Estimated by a model fitted to DFT

Calculations on diffusion of interstitial H in zinc-blende ZnTe (charge state -1) with surrogate r2SCAN yield a migration barrier of 0.93 eV.
With estimated r2SCAN, we obtain for the Re–vacancy pair moving on the Al sublattice in θ-aluminium oxide (charge state -2) a migration barrier of 2.99 eV.